Estimates for ideal, clean interfaces

Task: estimate the ML-estimated r²SCAN+rVV10 result for loellingite FeAs2 (010) with an orthorhombic AlInN2 (100) [wurtzite (11-20)] overlayer.
Answer: work of separation 1.56 J/m²

Task: estimate the ML-estimated r²SCAN+rVV10 result for Pm-3n V3Sb(111) on R-3 CrGeTe3(0001) (remark: this method failed a lab check: work of separation).
Answer: work of separation 2.2 J/m²

Q: What does ML-estimated r²SCAN+rVV10 give for tetragonal K2PdCl4 (100) with a cubic Ir (111) overlayer (remark: this method failed a lab check: work of separation)?
A: The work of separation is 0.36 J/m².

Q: What does ML-estimated r²SCAN+rVV10 give for P-3m1 MgCl2(0001) on I-42d CuBSe2(110)?
A: The work of separation is 0.17 J/m².

Task: estimate the ML-estimated r²SCAN+rVV10 result for CrB-type TaB (010) with an orthorhombic AuSn4 (010) overlayer.
Answer: work of separation 2.89 J/m²

Task: estimate the ML-estimated r²SCAN+rVV10 result for bcc Na (110) with a marcasite-type NiSb2 (110) overlayer.
Answer: work of separation 1.3 J/m²

Task: estimate the ML-estimated r²SCAN+rVV10 result for P63/mmc La(0001) on R-3c AlF3(0001) (remark: this method failed a lab check: work of separation).
Answer: work of separation 1.68 J/m²

Task: estimate the ML-estimated r²SCAN+rVV10 result for tetragonal ZnF2 (101) with a hexagonal BaAg5 (10-10) overlayer (remark: this method failed a lab check: work of separation).
Answer: work of separation 1.27 J/m²

Task: estimate the ML-estimated r²SCAN+rVV10 result for B2 VTc (110) with a fcc Pt (110) overlayer.
Answer: work of separation 5.27 J/m²

Q: What does ML-estimated r²SCAN+rVV10 give for orthorhombic ThS2 (001) with a hexagonal La (0001) overlayer (remark: this method failed a lab check: work of separation)?
A: The work of separation is 1.72 J/m².

Task: estimate the ML-estimated r²SCAN+rVV10 result for tetragonal Mo5Ge3 (101) with a fcc Ag (111) overlayer.
Answer: work of separation 2.31 J/m²

Task: estimate the ML-estimated r²SCAN+rVV10 result for cubic TiW (110) [bcc (110)] with a hexagonal Hf (10-11) overlayer.
Answer: work of separation 4.06 J/m²

Task: estimate the ML-estimated r²SCAN+rVV10 result for monoclinic ScAl3N4 (010) [wurtzite (11-20)] with a hexagonal Tc (10-11) overlayer (remark: this method failed a lab check: work of separation).
Answer: work of separation 2.73 J/m²

Task: estimate the ML-estimated r²SCAN+rVV10 result for TiSi2 (010) [Cmcm] with an orthorhombic NiGe (001) overlayer.
Answer: work of separation 2.86 J/m²

Q: What does ML-estimated r²SCAN+rVV10 give for rhombohedral BaGeF6 (10-10) with a CsCl-type TbZn (100) overlayer (remark: this method failed a lab check: work of separation)?
A: The work of separation is 2.48 J/m².

Q: What does ML-estimated r²SCAN+rVV10 give for cubic Si (100) with a Pu2C3-type Y2C3 (100) overlayer (remark: this method failed a lab check: work of separation)?
A: The work of separation is 2.45 J/m².

Q: What does ML-estimated r²SCAN+rVV10 give for rock-salt CdO (100) with a hexagonal Pd2Ge (10-10) overlayer (remark: this method failed a lab check: work of separation)?
A: The work of separation is 1.76 J/m².

Task: estimate the ML-estimated r²SCAN+rVV10 result for Au (111)/Si2N2O (010) (remark: this method failed its lab check).
Answer: work of separation 1.23 J/m²

Task: estimate the ML-estimated r²SCAN+rVV10 result for Pnma Ir2Si(100) on P-3m1 Sm2O2S(01-11) (remark: this method failed a lab check: work of separation).
Answer: work of separation 1.93 J/m²

Task: estimate the ML-estimated r²SCAN+rVV10 result for P6/mmm CoSn(10-10) on Fm-3m YP(100).
Answer: work of separation 1.93 J/m²

Task: estimate the ML-estimated r²SCAN+rVV10 result for P63/mmc NiSb(10-10) on P3121 GeO2(10-10) (remark: this method failed a lab check: work of separation).
Answer: work of separation 1.34 J/m²

Q: What does ML-estimated r²SCAN+rVV10 give for cubic Cs2SnCl6 (110) with a B2 ErMg (110) overlayer (remark: this method failed a lab check: work of separation)?
A: The work of separation is 1.73 J/m².

Q: What does ML-estimated r²SCAN+rVV10 give for antifluorite Ir2P (100) with a hexagonal Zr5Ge3 (10-10) overlayer?
A: The work of separation is 5.49 J/m².

Task: estimate the ML-estimated r²SCAN+rVV10 result for tetragonal Ba2ZrO4 (001) with a cubic V3Si (100) overlayer (remark: this method failed a lab check: work of separation).
Answer: work of separation 1.57 J/m²

Task: estimate the ML-estimated r²SCAN+rVV10 result for P63/mmc RhTe(10-10) on Pm-3m Ni3Si(110).
Answer: work of separation 2.38 J/m²

Task: estimate the ML-estimated r²SCAN+rVV10 result for Fm-3m NaBr(110) on Pnma PbBi2S4(001).
Answer: work of separation 0.36 J/m²

Task: estimate the ML-estimated r²SCAN+rVV10 result for cubic SrF2 (110) with an orthorhombic Sr3Sn2O7 (100) overlayer.
Answer: work of separation 0.61 J/m²

Task: estimate the ML-estimated r²SCAN+rVV10 result for orthorhombic Ca2Ge (011) with an orthorhombic Ta3N5 (001) overlayer.
Answer: work of separation 1.78 J/m²

Task: estimate the ML-estimated r²SCAN+rVV10 result for cubic CoGa (110) with a fcc Ni (111) overlayer.
Answer: work of separation 3.93 J/m²

Q: What does ML-estimated r²SCAN+rVV10 give for cubic Rb2Se (110) with a cubic MgSe (100) overlayer?
A: The work of separation is 0.47 J/m².

Task: estimate the ML-estimated r²SCAN+rVV10 result for monoclinic Pd7Se2 (100) with a tetragonal CoSn2 (100) overlayer.
Answer: work of separation 2.66 J/m²

Task: estimate the ML-estimated r²SCAN+rVV10 result for tetragonal PdHg (101) with a hexagonal NiSb (10-10) overlayer.
Answer: work of separation 1.57 J/m²